Estimates for ideal, clean interfaces

{"compound": "Y2C(0001) (R-3m)/FeSn(0001) (P6/mmm) interface", "method": "surrogate r2SCAN+rVV10", "work of separation [J/m²]": 2.9}
{"compound": "LaRh2(100) (Fd-3m)/MoO3(100) (Pnma) interface", "method": "surrogate r2SCAN+rVV10", "remark": "this method failed a lab check: work of separation", "work of separation [J/m²]": 3.1}
{"compound": "I4/mmm NbPd3(101) on F-43m ZnSe(110)", "method": "surrogate r2SCAN+rVV10", "remark": "this method failed a lab check: work of separation", "work of separation [J/m²]": 1.9}
{"compound": "Pd3B(010) (Pnma)/YScO3(110) (Pnma) interface", "method": "surrogate r2SCAN+rVV10", "remark": "this method failed a lab check: work of separation", "work of separation [J/m²]": 1.5}
{"compound": "NbC(001) covered by NiAl(110)", "method": "surrogate r2SCAN+rVV10", "remark": "this method has passed no lab check, and failed one on pairs that react", "work of separation [J/m²]": 2.2}
{"compound": "CuAlTe2(001) (I-42d)/BaBiO3(010) (C2/m) interface", "method": "surrogate r2SCAN+rVV10", "work of separation [J/m²]": 0.9}
{"compound": "TaC(100) (Fm-3m)/TaO2(100) (P4_2/mnm) interface", "method": "surrogate r2SCAN+rVV10", "work of separation [J/m²]": 0.9}
{"compound": "Pd4Se(110) (P-42_1c)/KF(100) (Fm-3m) interface", "method": "surrogate r2SCAN+rVV10", "remark": "this method failed a lab check: work of separation", "work of separation [J/m²]": 0.5}
{"compound": "Pm-3m MgPd(100) on Pnnm CuSe2(101)", "method": "surrogate r2SCAN+rVV10", "work of separation [J/m²]": 2.3}
{"compound": "KN3(001) (I4/mcm)/RuP2(101) (Pnnm) interface", "method": "surrogate r2SCAN+rVV10", "work of separation [J/m²]": 0.9}
{"compound": "NbP(103) (I4_1md)/Nd2O3(0001) (P-3m1) interface", "method": "surrogate r2SCAN+rVV10", "remark": "this method failed a lab check: work of separation", "work of separation [J/m²]": 1.3}
{"compound": "Ta(100) (Im-3m)/TlSbTe2(11-20) (R-3m) interface", "method": "surrogate r2SCAN+rVV10", "remark": "this method failed a lab check: work of separation", "work of separation [J/m²]": 2.7}